Estimated by a model fitted to DFT

Compound  Method  Remark  Work of separation [J/m²]
hexagonal Tc(0001) grown on cubic Ge(100)  ML-estimated r2SCAN+rVV10  this method failed a lab check: work of separation  2.78
rock-salt LiI(111) grown on cubic SrS(100)  ML-estimated r2SCAN+rVV10  -  0.52
rutile RuO2(100) grown on tetragonal FeNi(101)  ML-estimated r2SCAN+rVV10  -  3.73
bcc V(100) grown on cubic SiGe(110)  ML-estimated r2SCAN+rVV10  this method failed a lab check: work of separation  3.76
orthorhombic NbB(010) grown on cubic Ni3Ge(100)  ML-estimated r2SCAN+rVV10  -  5.31
hexagonal Nb3S4(10-10) grown on rutile RuO2(110)  ML-estimated r2SCAN+rVV10  -  2.3
P-31m SrSb2O6(10-11) on P63/mmc InSe(0001)  ML-estimated r2SCAN+rVV10  -  0.32
hexagonal MgTe(10-10) grown on hexagonal Li3As(10-10)  ML-estimated r2SCAN+rVV10  -  0.68